formula & functional & remark & electron barrier [eV] \\
\hline
ML WSSe (S side down) contacted by RuAl(110) & ML-r2SCAN+rVV10 with HSE06 band edges & this method failed a lab check & 0.70 \\
ML MoTe$_2$ contacted by Fe(100) & ML-r2SCAN+rVV10 with HSE06 band edges & this method failed a lab check & 0.48 \\
ML ZrSe$_2$ contacted by Co(10-10) & ML-r2SCAN+rVV10 with HSE06 band edges & this method failed a lab check & 0.30 \\
ML WS$_2$ contacted by TiSe$_2$ & ML-r2SCAN+rVV10 with HSE06 band edges & this method failed a lab check & 1.60 \\
monolayer MoSSe (S side down) on Ni(100) & ML-r2SCAN+rVV10 with HSE06 band edges & this method failed a lab check & 0.68 \\
ML SnO contacted by graphite & ML-r2SCAN+rVV10 with HSE06 band edges & this method failed a lab check & 2.38 \\
monolayer h-BN on In(001) & ML-r2SCAN+rVV10 with HSE06 band edges & this method failed a lab check & 2.61 \\
ML GeS contacted by Pd(100) & ML-r2SCAN+rVV10 with HSE06 band edges & this method failed a lab check & 0.99 \\
ML α-In$_2$Se$_3$ (tetrahedral In down) contacted by NiSi$_2$(110) & ML-r2SCAN+rVV10 with HSE06 band edges & this method failed a lab check & 0.57 \\
ML MoS$_2$ contacted by ZrTe$_2$ & ML-r2SCAN+rVV10 with HSE06 band edges & this method failed a lab check & 0.82 \\
ML ZrSe$_2$ contacted by Ti(0001) & ML-r2SCAN+rVV10 with HSE06 band edges & this method failed a lab check & 0.43 \\
ML MoSi$_2$N$_4$ contacted by Pt$_3$Sn(111) & ML-r2SCAN+rVV10 with HSE06 band edges & this method failed a lab check & 0.95 \\